{"formula": "La3Y2Nb5O20", "sg": "Pna21", "xc": "ML-r2SCAN meta-GGA", "ε(0)": 56.1}
{"formula": "K2Hg3Ga2Se2Cl6", "sg": "P-1", "xc": "ML-HSEsol", "ε(0)": 8.7}
{"formula": "monoclinic CH4N5Cl", "sg": "Cc", "xc": "ML-r²SCAN and r²SCAN+rVV10", "ε(0)": 4.56}
{"formula": "Cs2Ti(IO3)6", "sg": "P21", "xc": "ML-r2SCAN meta-GGA", "ε(0)": 13.3}
{"formula": "cubic CaVO2", "sg": "Fd-3m", "xc": "ML-r²SCAN and HSE06", "ε(0)": 10.1}
{"formula": "Y5ZrCoO11", "sg": "P1", "xc": "ML-r²SCAN and HSE06", "ε(0)": 15.6}
{"formula": "rhombohedral Mg3In2Se6", "sg": "R3", "xc": "ML-r²SCAN and r²SCAN+rVV10", "ε(0)": 8.3}
{"formula": "triclinic SrSn2F11", "sg": "P-1", "xc": "ML-r2SCAN meta-GGA", "ε(0)": 7.0}